| crystal | space group | case | method | E_vac − E_VBM [eV] |
|---|---|---|---|---|
| Cs4K2Ge3O9 | F-43m | (331) surface | ML-r²SCAN | 3.54 |
| CaBi₄O₈ | P1̄ | (101̄)-oriented surface | ML-r²SCAN | 4.42 |
| La2NbO5 | P42/m | (111) surface | ML-r²SCAN | 4.25 |
| Sb₂GeO₅ | P2₁/c | (100)-oriented surface | ML-r²SCAN | 6.18 |
| Cu3TaSe3S | R3m | (11-23) surface | ML-r2SCAN+rVV10 | 4.96 |
| AgMg₂InTe₄ | I4̄2m | (102)-oriented surface | ML-r2SCAN+D4 | 5.60 |
| CaMn₂Br₆ | P3̄1m | (112̄0)-oriented surface | ML-r2SCAN+U | 6.76 |
| C₁₀H₁₀N₄O₆ | Fdd2 | (010)-oriented surface | ML-r²SCAN | 6.06 |
| ZnBeGaPN₄ | Pc | (010)-oriented surface | ML-r²SCAN | 5.72 |
| CsYSiS₄ | P2₁2₁2₁ | (001)-oriented surface | ML-r²SCAN | 3.90 |
| V₂In₂Bi₂Te₂O₁₇ | P1 | (010)-oriented surface | ML-r2SCAN+rVV10 | 7.46 |
| Ba3MgCdCu3O8 | Pc | (010) surface | ML-r²SCAN | 4.31 |
| KLiBi₂O₂Se₂ | R3̄m | (0001)-oriented surface | ML-r2SCAN+rVV10 | 2.72 |
| H8PbC12N4 | P63mc | (10-10) surface | ML-r²SCAN | 5.62 |
| Y₂MgSnO₆ | R3 | (0001)-oriented surface | ML-r²SCAN | 5.47 |
| Cs₄Ca₂Ti₂Zn₂SnO₁₂ | Cm | (010)-oriented surface | ML-r²SCAN | 3.79 |
| AgSnAsSe₃ | Cc | (010)-oriented surface | ML-r²SCAN | 5.23 |
| Li₂ZrSe₃ | C2/m | (201̄)-oriented surface | ML-r²SCAN | 5.10 |
| MgBeNH | R3̄m | (101̄1)-oriented surface | ML-r²SCAN | 4.14 |
| HgAl₂GeAs₄ | I4̄2m | (001)-oriented surface | ML-r2SCAN+rVV10 | 5.28 |
| CaZrO₃ | Pnma | (201)-oriented surface | ML-r²SCAN | 5.82 |
| CsB(CO₃)₂ | R3̄ | (415̄0)-oriented surface | ML-r²SCAN | 6.36 |
| Be₂Sb₃AsO₁₂ | Immm | (103)-oriented surface | ML-r2SCAN+rVV10 | 7.62 |
| CaAgCuCl₄ | P2₁ | (100)-oriented surface | ML-r²SCAN | 5.60 |
| Fr₂KFeF₆ | Fm3̄m | (100)-oriented surface | ML-r2SCAN+U | 5.73 |
| Be₂GaVN₄ | I4̄2m | (102)-oriented surface | ML-r²SCAN | 5.57 |
| NH4V3O8 | P21/m | (12-2) surface | ML-r²SCAN | 7.32 |
| Sr₃MgTa₂O₉ | P3̄m1 | (101̄1)-oriented surface | ML-r²SCAN | 5.15 |
| CaMgO₂ | Cmc2₁ | (010)-oriented surface | ML-r²SCAN | 4.73 |
| AlLaO₃ | P1̄ | (111)-oriented surface | ML-r²SCAN | 5.91 |
| BeTeO₄ | I4₁/a | (101)-oriented surface | ML-r²SCAN | 8.00 |
| AgBrSi₂O₆ | C2/c | (111̄)-oriented surface | ML-r²SCAN | 6.84 |